Machine-learning estimates, not calculations

Be on Si's site next to Ge on C's site in 4H-SiC was studied in ML-HSE06, where its fixed-charge binding energy for Be_Si(0) + Ge_C(+1) → Be_Si–Ge_C(+1) equals 2.36 eV. The 1NN complex of the Ni_i defect with Ni at a site normally held by Ga in zinc-blende GaAs was studied in estimated HSE06, where its pair binding energy for a Fermi level at the conduction band's bottom equals 0.32 eV. A single Sc atom replacing Zn directly beside Cu occupying one Zn site in wurtzite ZnO was studied in estimated HSE06, where its binding energy (attraction positive) for Cu_Zn(0) + Sc_Zn(+1) + e⁻ → Cu_Zn–Sc_Zn(0) equals 0.4 eV. Ta at a site normally held by Hf immediately neighbouring substitutional I on the O site in o-HfO2 (Pca21) was studied in ML-estimated HSE06, where its pair binding energy (I_O(-1) + Ta_Hf(-5) → I_O–Ta_Hf(-6)) equals 0.89 eV. Within ML-estimated HSE06, a single Li interstitial immediately neighbouring P on the Si sublattice in β-Si3N4 (P63/m) is found to have a binding energy with the Fermi level at mid-gap of -0.55 eV. The first-neighbour pair formed by the Mn-on-B substitution and substitutional Be on the B site in h-BN (P63/mmc) was studied in ML-predicted HSE06, where its binding energy for Be_B(-1) + Mn_B(0) → Be_B–Mn_B(-1) equals 0.37 eV. Ga on Sn's site next to Si on Sn's site in rutile SnO2 was studied in ML-HSE06, where its pair binding energy for a Fermi level at the valence band's top equals 0.28 eV. C at a site normally held by O next to the Na-on-Si substitution in α-quartz SiO2 was studied in ML-HSE06, where its complex binding energy with E_F at the conduction band's bottom equals -3.52 eV.